Machine-learning estimates, not calculations

At the ML-predicted r2SCAN+rVV10 level, P63/mmc Ti2InN(0001) on P-31m Ta2N(10-10) shows a separation work of 4.51 J/m². At the ML-predicted r2SCAN+rVV10 level, A15 tungsten(100) on a trigonal palladium thiophosphate (0001) substrate (remark: this method failed a lab check: work of separation) shows a separation work of 1.82 J/m². According to ML-predicted r2SCAN+rVV10, hexagonal Nb3S4(11-20) on a NaCl-type thulium nitride (100) substrate (remark: this method failed a lab check: work of separation) has a separation work of 1.1 J/m². According to ML-predicted r2SCAN+rVV10, face-centered cubic rhodium(100) on an orthorhombic lanthanum indate (100) substrate (remark: this method failed a lab check: work of separation) has a separation work of 2.07 J/m². At the ML-predicted r2SCAN+rVV10 level, P2/c GdTaO4(001) on Cmcm Ta3N5(110) shows a separation work of 1.52 J/m². According to ML-predicted r2SCAN+rVV10, MgCu2-type YPt2(100) on a body-centered cubic tungsten(110) substrate has a separation work of 4.18 J/m². At the ML-predicted r2SCAN+rVV10 level, P6/mmm TiB2(0001) on R-3 CaSnO3(01-12) (remark: this method failed a lab check: work of separation) shows a separation work of 3.14 J/m². According to ML-predicted r2SCAN+rVV10, monoclinic tantalum ditelluride (20-1) on a rhombohedral diyttrium carbide (0001) substrate has a separation work of 2.41 J/m². According to ML-predicted r2SCAN+rVV10, tetragonal NbRu(111) on an α-Ga(001) substrate has a separation work of 3.95 J/m². According to ML-predicted r2SCAN+rVV10, Cmcm ScSi(111) on I41md NbAs(103) has a separation work of 1.92 J/m². According to ML-predicted r2SCAN+rVV10, cubic MgAu(100) on a L12 VRh3(100) substrate has a separation work of 3.24 J/m². According to ML-predicted r2SCAN+rVV10, orthorhombic perovskite barium titanate (100) on a hexagonal yttrium fluorosulfide (10-10) substrate has a separation work of 0.65 J/m². At the ML-predicted r2SCAN+rVV10 level, hexagonal Zr5Si3(10-10) on a monoclinic tantalum triselenide (001) substrate shows a separation work of 2.56 J/m². At the ML-predicted r2SCAN+rVV10 level, face-centered cubic gold(111) on an orthorhombic La3TaO7(100) substrate (remark: this method failed a lab check: work of separation) shows a separation work of 0.78 J/m². At the ML-predicted r2SCAN+rVV10 level, R-3c Al2O3(11-23) on R-3m RbSmSe2(10-14) shows a separation work of 1.35 J/m². At the ML-predicted r2SCAN+rVV10 level, rhombohedral MgB9N(10-11) on an orthorhombic TaVO5(101) substrate shows a separation work of 1.54 J/m². According to ML-predicted r2SCAN+rVV10, Pm-3m PrCd(110) on I4/mmm Tb2O2Te(103) (remark: this method failed a lab check: work of separation) has a separation work of 1.44 J/m². At the ML-predicted r2SCAN+rVV10 level, cubic zirconium dodecaboride (111) on a L12 NbRh3(111) substrate shows a separation work of 5.93 J/m². According to ML-predicted r2SCAN+rVV10, hexagonal titanium(10-11) on a cubic hafnium dodecaboride (110) substrate has a separation work of 6.12 J/m². According to ML-predicted r2SCAN+rVV10, B1 neodymium monotelluride (100) on a delafossite PtCoO2(11-20) substrate has a separation work of 2.56 J/m². At the ML-predicted r2SCAN+rVV10 level, face-centered cubic aluminum(111) on a CrSi2-type tantalum digermanide (10-10) substrate shows a separation work of 2.51 J/m². At the ML-predicted r2SCAN+rVV10 level, tetragonal tetrapalladium sulfide (100) on a cubic sodium chloride (110) substrate (remark: this method failed a lab check: work of separation) shows a separation work of 0.81 J/m². At the ML-predicted r2SCAN+rVV10 level, body-centered cubic lithium(100) on a Pu2C3-type yttrium sesquicarbide (110) substrate shows a separation work of 1.62 J/m². According to ML-predicted r2SCAN+rVV10, Fm-3m Yb(111) on P63/mcm Zr5Al3C(10-11) has a separation work of 2.07 J/m².